Machine-learning estimates, not calculations

estimated r2SCAN+rVV10 predicts that ZnTe(111)A/GeS(100) has a W<sub>sep</sub> of 0.3 J/m^2.

estimated r2SCAN+rVV10 gives SrO(100)/CaTiO<sub>3</sub>(001) a W<sub>sep</sub> of 0.7 J/m^2.

estimated r2SCAN+rVV10 predicts that RuAl(111)/TiN(100) has a W<sub>sep</sub> of 2.9 J/m^2.

estimated r2SCAN+rVV10 gives Sc(0001) on Si-ended RuSi(111) (caesium chloride structure) (remark: this method has passed no lab check, and failed one on pairs that react) a W<sub>sep</sub> of 3.9 J/m^2.

estimated r2SCAN+rVV10 predicts that TaN(11-20) (P-62m)/Sm<sub>2</sub>O<sub>2</sub>Te(103) (remark: this method failed a lab check: work of separation) has a W<sub>sep</sub> of 1.2 J/m^2.

estimated r2SCAN+rVV10 predicts that V<sub>3</sub>Ge(100)/PtCoO<sub>2</sub>(0001) has a W<sub>sep</sub> of 6.1 J/m^2.

estimated r2SCAN+rVV10 gives the interface between Tl(0001) and rutile-structured OsO<sub>2</sub>(110) (remark: this method has passed no lab check, and failed one on pairs that react) a W<sub>sep</sub> of 1.4 J/m^2.

estimated r2SCAN+rVV10 predicts that RbAlF<sub>4</sub>(100)/Ba<sub>3</sub>P<sub>4</sub>(010) has a W<sub>sep</sub> of 0.5 J/m^2.

estimated r2SCAN+rVV10 predicts that BaZnF<sub>4</sub>(010)/tetragonal PbTiO<sub>3</sub>(210) has a W<sub>sep</sub> of 0.9 J/m^2.

estimated r2SCAN+rVV10 gives PtCoO<sub>2</sub>(0001)/AgCoO<sub>2</sub>(0001) (remark: this method failed a lab check: work of separation) a W<sub>sep</sub> of 3.1 J/m^2.

estimated r2SCAN+rVV10 predicts that the interface between Pd(001) and Si<sub>3</sub>N<sub>4</sub>(10−10) (α-silicon nitride type) (remark: this method failed its lab check) has a W<sub>sep</sub> of 2.6 J/m^2.

estimated r2SCAN+rVV10 predicts that Ti<sub>3</sub>Al(0001)/KZnF<sub>3</sub>(110) (remark: this method failed a lab check: work of separation) has a W<sub>sep</sub> of 2.1 J/m^2.

estimated r2SCAN+rVV10 predicts that Nb<sub>4</sub>N<sub>5</sub>(100)/LaS(100) has a W<sub>sep</sub> of 1.9 J/m^2.

estimated r2SCAN+rVV10 gives I4/mcm Hf2Si(101) on I222 Ag2BaSnSe4(001) (remark: this method failed a lab check: work of separation) a W<sub>sep</sub> of 1.9 J/m^2.

estimated r2SCAN+rVV10 gives Ac<sub>2</sub>O<sub>3</sub>(0001)/Ag<sub>2</sub>BaSnS<sub>4</sub>(010) a W<sub>sep</sub> of 0.9 J/m^2.

estimated r2SCAN+rVV10 predicts that Im-3m Cr(110) on R-3c AlF3(01-12) (remark: this method failed a lab check: work of separation) has a W<sub>sep</sub> of 0.7 J/m^2.

estimated r2SCAN+rVV10 predicts that Fe(110) on TaSi2(0001) (C40 structure) (remark: this method has passed no lab check, and failed one on pairs that react) has a W<sub>sep</sub> of 4.8 J/m^2.

estimated r2SCAN+rVV10 predicts that Ru(10-10)/Nb<sub>4</sub>AlC<sub>3</sub>(0001) has a W<sub>sep</sub> of 5.8 J/m^2.

estimated r2SCAN+rVV10 gives P63mc BeO(10-10) on I4/mcm TlInTe2(110) a W<sub>sep</sub> of 0.3 J/m^2.

estimated r2SCAN+rVV10 predicts that TaB(010)/In(101) has a W<sub>sep</sub> of 3.2 J/m^2.

estimated r2SCAN+rVV10 gives ZnGa<sub>2</sub>O<sub>4</sub>(110)/MgB<sub>7</sub>(010) a W<sub>sep</sub> of 3.5 J/m^2.

estimated r2SCAN+rVV10 predicts that the interface between Au(111) and CuAl2-structured Ni<sub>2</sub>B(112) (remark: this method has passed no lab check, and failed one on pairs that react) has a W<sub>sep</sub> of 3.1 J/m^2.

estimated r2SCAN+rVV10 gives TaO<sub>2</sub>(100)/Zr<sub>3</sub>O(10-11) a W<sub>sep</sub> of 2.3 J/m^2.

estimated r2SCAN+rVV10 gives Li<sub>3</sub>As(0001)/CuCl(100) a W<sub>sep</sub> of 1 J/m^2.